crystal & symmetry & functional & effective hole mass [m₀] \\
\hline
RbTlV₂S₆ & Fdd2 & ML-r2SCAN+rVV10 & 3.22 \\